Estimated by a model fitted to DFT

- 3C-CSi [F-43m], P atom occupying a C lattice site next to a Cl atom occupying a C lattice site: estimated HSE06 binding energy (positive if they attract) (between neutral defects) -0.22 eV
- bixbyite In$_2$O$_3$, Fe in an interstitial position next to a Hf atom occupying an In lattice site: surrogate HSE06 binding energy (positive if they attract) (between neutral defects) 0.01 eV
- alpha-Al2O3 [R-3c], Cd on Al's site next to interstitial K: estimated HSE06 binding energy (positive if they attract) (Fermi level at the valence band's top) 0.04 eV
- gallium phosphide (GaP), Sr atom occupying a Ga lattice site next to a Sr atom occupying a Ga lattice site: ML-HSE06 binding energy (positive if they attract) (Sr_Ga(0) + Sr_Ga(+1) → Sr_Ga–Sr_Ga(+1)) 0.53 eV
- HfSiO4 [I41/amd], B on Si's site next to Fe on Si's site: ML-predicted HSE06 binding energy (positive if they attract) (between neutral defects) 0.73 eV
- Ge, O in an interstitial position next to O in an interstitial position: ML-HSE06 binding energy (positive if they attract) (between neutral defects) 0.6 eV
- monoclinic HfO$_2$, H in an interstitial position next to a Ti atom occupying a Hf lattice site: ML-HSE06 binding energy (positive if they attract) (between neutral defects) 2.28 eV
- β-N$_4$Si$_3$, Sn atom occupying a Si lattice site next to a Sc atom occupying a Si lattice site: estimated HSE06 binding energy (positive if they attract) (Sc_Si(+1) + Sn_Si(0) → Sc_Si–Sn_Si(+1)) 0.16 eV